- SrMnSn2S4 (C2/c): ML-r2SCAN+rVV10 shifted to the HSE06 gap long-wavelength limit of the optical refractive index n_∞ 2.92